# Output of a DFT surrogate for real and hypothetical materials

We ran ML-r2SCAN on ZrCrOI2 (space group P4_2/mmc) and found that its modulus of rigidity (G) is 17.1 GPa. When SrTiN2 (space group P4/nmm) is calculated with ML-r2SCAN, the modulus of rigidity (G) is 56 GPa. When Cr4VCaO12 (space group C2/c) is calculated with ML-r2SCAN+U, the modulus of rigidity (G) is 38.5 GPa. We ran ML-r2SCAN on Cu2Mn3Y (space group P6/mmm) and found that its modulus of rigidity (G) is 50 GPa. We ran ML-r2SCAN on Ir9CuFe41Zr (space group P-6m2) and found that its modulus of rigidity (G) is 72 GPa. When Mg3Pd20Ga6 (space group F-43m) is calculated with ML-r2SCAN, the modulus of rigidity (G) is 41.6 GPa. We ran ML-r2SCAN+U on Cu6TlNaO8 (space group Pm-3) and found that its modulus of rigidity (G) is 50 GPa. We ran ML-r2SCAN on TaCa2Li3O6 (space group C2/m) and found that its modulus of rigidity (G) is 54 GPa. We ran ML-r2SCAN on Ta2NbB3O12 (space group P21/c) and found that its modulus of rigidity (G) is 140 GPa. When RuTaSi (space group P-62m) is calculated with ML-PBEsol, the modulus of rigidity (G) is 112 GPa. When In3Ba2Co4Hf3 (space group I4/mmm) is calculated with ML-r2SCAN, the modulus of rigidity (G) is 30.0 GPa. We ran ML-r2SCAN+D4 on CsGaCl4 (space group C2/c) and found that its modulus of rigidity (G) is 4.71 GPa.